Estimates, from a fitted model

For each compound: ML-estimated cell parameter a [Å]; ML-estimated bulk modulus [gigapascals]; ML-estimated Debye temperature θ_D [kelvins]; ML-estimated volume per atom [Å³]
TlCuTe (thallium copper telluride) (space group P4/nmm, No. 129), 4.606 31.0 137 25.7
Cu-Ag compound CuAg$_3$ (space group Fm$\bar{3}$m, No. 225), 4.429 112 246 15.76
CoYIn5 (space group P4/mmm), 4.528 77 264 22.0
GdSiNi (space group P$\bar{6}$2m, No. 189), 5.575 108 295 17.58
InAg$_2$Sb (indium silver antimonide) (space group Fm$\bar{3}$m, No. 225), 6.43 66 161 21.3
Li$_6$RbPO$_6$ (space group R$\bar{3}$m, No. 166), 7.69 67 562 10.63
ZrPdS (space group F-43m), 6.35 134 292 16.79
Cl$_6$DyK$_2$Na (space group Fm$\bar{3}$m, No. 225), 10.53 19.9 214 28.7
Mo$_3$PPd$_2$ (space group P4$_1$32, No. 213), 8.03 279 387 14.36
BaTi$_{0.95}$W$_{0.05}$O$_3$ (barium titanium tungsten oxide) (space group P4mm, No. 99), 3.957 123 414 12.87
EuSb₃S (space group I4mm, No. 107), 5.153 39.9 185 28.6
SbMn2Ni (space group F-43m), 5.853 96 281 15.05
NbGe$_6$Ni$_6$ (space group P6/mmm, No. 191), 5.302 161 393 13.24
K-Eu-Bi compound KEuBi (space group P6$_3$/mmc, No. 194), 5.431 21.9 150 38.6
K$_3$BF$_6$ (space group Fm$\bar{3}$m, No. 225), 9.11 29.8 293 15.68
CuRb$_2$SiO$_4$ (space group I$\bar{4}$, No. 82), 7.63 55 305 16.47